Machine-learning estimates, not calculations

Compound, Functional, Remark, W_sep [J/m^2]
LaPt2(111) [Fd-3m]/Pt(100) [Fm-3m] stack, surrogate r2SCAN+rVV10, -, 4.36
TbAs(100) [Fm-3m]/BeAl2O4(010) [Pnma] stack, surrogate r2SCAN+rVV10, this method failed a lab check: work of separation, 1.09
Y2C3(110) [I-43d]/Pr2O2Te(103) [I4/mmm] stack, surrogate r2SCAN+rVV10, this method failed a lab check: work of separation, 1.38
Pm-3m TmAu(110) on P63/mmc NiAs(10-11), surrogate r2SCAN+rVV10, -, 2.8